ML-DFT (r2SCAN) predicts that monoclinic Li2BaMgTe3 [C2/m] has a hole mass of 0.9 m₀.
ML-DFT (r2SCAN) predicts that Zn3PdO2(AlO3)2 [C2/m] has a hole mass of 2.3 m₀.
ML-r2SCAN+rVV10 predicts that bilayer SnPO3F (remark: this method failed a lab check) has a work of separation of 0.31 J/m2.
ML-DFT (r2SCAN) gives a (110)-oriented surface of orthorhombic Nb36AgSi23 [Pmm2] a surface formation energy of 2.3 J/m2.